{"formula": "Ti3Ag4C2", "sg": "P-3m1", "case": "(01-12) surface", "xc": "ML-r2SCAN meta-GGA", "r2SCAN Ead(CO) [eV]": -1.96}
{"formula": "BaRuO3", "sg": "P63/mmc", "case": "(10-10) surface", "xc": "ML-RPBE", "ΔE_N (RPBE) [eV]": 0.68}
{"formula": "Ag2HgTiSe4", "sg": "I-4, #82", "case": "(110) slab", "xc": "ML-RPBE", "ΔE_N (RPBE) [eV]": 1.46}
{"formula": "AgMo3S4", "sg": "P-1, #2", "case": "(010) slab", "xc": "ML-RPBE", "ΔE_O (RPBE) [eV]": 0.96}
{"formula": "Pd5Sn2", "sg": "P4/mmm, #123", "case": "(112) slab", "xc": "ML-RPBE", "ΔE_H (RPBE) [eV]": -0.44}
{"formula": "Pt2Ag2Hg3", "sg": "I4/mmm, #139", "case": "(103) slab", "xc": "ML-RPBE", "ΔE_S (RPBE) [eV]": -0.65}
{"formula": "FrTa3O8", "sg": "Pmmn", "case": "(001) surface", "xc": "ML-RPBE", "ΔE_H (RPBE) [eV]": 1.06}
{"formula": "Sc4BiP3", "sg": "P63/mmc", "case": "(11-22) surface", "xc": "ML-RPBE", "*CH3 adsorption energy ΔE from RPBE [eV]": 0.43}